Within ML-r²SCAN, orthorhombic ordered Zr0.5Ti0.5MnGe2 (space group Pbam) is found to have an energy of formation of -0.46 eV per atom.

Within ML-r²SCAN, monoclinic cesium tantalum phosphide CsTaP2 (space group C2/c) is found to have a predicted band gap of 0.72 eV.

TiAl(101) on a FeB-structured TiSi(001) substrate was studied in ML-r2SCAN+rVV10 (remark: this method failed a lab check), where its work of separation equals 3.11 J/m².

Mg on the Ni site in triclinic lithium nickel oxide Li3Ni5O10 (space group P1) was studied in ML-DD-RSH-CAM (remark: further charges may be stable), where its transition level above valence band (0/-1) equals 1.44 eV.

NbCl4 (2L) was studied in ML-r2SCAN+rVV10 (remark: this method failed a lab check), where its work of separation equals 0.208 J/m².

SiGe(110) deposited on TiNiSn(110) was studied in ML-r2SCAN+rVV10 with HSE06 band edges, where its valence offset (film less substrate) equals 0.39 eV.

A Fe interstitial defect in cubic ordered InAs0.25P0.75 (space group P-43m) was studied in ML-HSE06 (remark: further charges may be stable), where its transition level above valence band (+1/0) equals 0.97 eV.

The (10-1) surface of triclinic RbPaCu2As3Se6S7 (space group P-1) was studied in ML-r2SCAN+rVV10, where its surface energy equals 0.23 J/m².